La3Au4Si4 in Immm by ML-r²SCAN => imaginary permittivity ε″ at 633 nm 16.5
Pd3Rh2Sn in Cmmm by ML-r²SCAN => imaginary permittivity ε″ at 633 nm 23.5
intermetallic PtCoNiSn in F-43m by ML-r²SCAN => imaginary permittivity ε″ at 633 nm 17.2
GaMg$_2$Ca$_4$Sr$_4$Ge in R-3m by ML-r²SCAN => imaginary permittivity ε″ at 633 nm 8.9
intermetallic InNi$_{14}$Fe in C2 by ML-r²SCAN => imaginary permittivity ε″ at 633 nm 22.3
intermetallic HfIrGa in P-62c by ML-r²SCAN => imaginary permittivity ε″ at 633 nm 16.7
intermetallic LaAlCu$_2$Ga$_2$ in P-3m1 by ML-r²SCAN => imaginary permittivity ε″ at 633 nm 22.2
intermetallic La$_2$PrMgRh$_2$ in I-4m2 by ML-r²SCAN => imaginary permittivity ε″ at 633 nm 18.2